Properties predicted by machine learning for possibly hypothetical materials.

| Formula | Space group | Method | Result |
|---|---|---|---|
| Ca2O11Sc6 | Pnnm | ML-r2SCAN | electronic contribution to the dielectric constant from r2SCAN 4.1 |
| NdO6RhSb | P312 | ML-PBEsol+U | ion-clamped dielectric constant 6.1 |
| ClGaS4Sr3 | Pnma | ML-r²SCAN and r²SCAN+rVV10 | ion-clamped dielectric constant 4.3 |
| AlLa2MnS7Sm | P6_3 | ML-r²SCAN and r²SCAN+rVV10 | ion-clamped dielectric constant 6.4 |
| Br2FK | P2/m | ML-r²SCAN and HSE06 | ion-clamped dielectric constant 3.0 |
| GeO8Ti3 | P2/m | ML-r²SCANh | ion-clamped dielectric constant 5.7 |
| Ni2LiAlO4 | P-3m1 | ML-r2SCAN | ion-clamped dielectric constant 4.3 |
| NbNdO6Zr | Pna2_1 | ML-r²SCANh | ion-clamped dielectric constant 4.6 |
| Al6GeP12Sn2Zn3 | P1 | ML-r²SCAN and r²SCAN+rVV10 | ion-clamped dielectric constant 9 |
| Cd2Ga8Sb8SeS | P-1 | ML-r2SCAN | electronic contribution to the dielectric constant from r2SCAN 13 |
| K3O12SeTeTmV2 | R-3c | ML-r2SCAN | ion-clamped dielectric constant 3.4 |
| Ba2Cu2VF12 | P-1 | ML-HSE06 | ion-clamped dielectric constant 2.6 |
| Ac4O5Se | P-3m1 | ML-r2SCAN | electronic contribution to the dielectric constant from r2SCAN 4.6 |
| Bi2ClLaO4 | P4/mmm | ML-r2SCAN | ion-clamped dielectric constant 5.2 |
| Ba2MoO6Y | P-1 | ML-HSE06, on the structure from r²SCAN+U | ion-clamped dielectric constant 4.6 |
| bismuth uranate (Bi2UO6) | Aea2 | ML-r2SCAN | ion-clamped dielectric constant 5.7 |
| rubidium pertechnetate (RbTcO4) | Pbcn | ML-HSE06 | ion-clamped dielectric constant 2.6 |
| K2CdGeTe10Se6 | C2/m | ML-HSE06 | ion-clamped dielectric constant 11 |
| CsAlBr4 | Pnma | ML-HSE06 | ion-clamped dielectric constant 2.7 |
| F11Pd2Y | I4/mcm | ML-HSE06 | ion-clamped dielectric constant 2.9 |
| Ruddlesden–Popper O7Sr3Zr2 | Cmc2_1 | ML-r2SCAN | electronic contribution to the dielectric constant from r2SCAN 4.0 |
| MgSe4Sr2Zn | P2/m | ML-r²SCAN and r²SCAN+rVV10 | ion-clamped dielectric constant 6.0 |
| ordered InSb0.5P0.5 | I-42d | ML-r²SCAN and r²SCAN+rVV10 | ion-clamped dielectric constant 12 |
| Cl6Cs2InK | Fm-3m | ML-r2SCAN | electronic contribution to the dielectric constant from r2SCAN 2.6 |